# Learned estimates of DFT results for possibly hypothetical materials

* In₃PdSr₂ (P4/mmm, tetragonal): ML-r2SCAN meta-GGA resistivity times mean free path along best axis 14.2 ×10⁻¹⁶ Ω m²
* Hf₂Zr₃Ni₂Ge₄Pd₂Au₈ (P1, triclinic): ML-r2SCAN meta-GGA resistivity times mean free path along best axis 23.1 ×10⁻¹⁶ Ω m²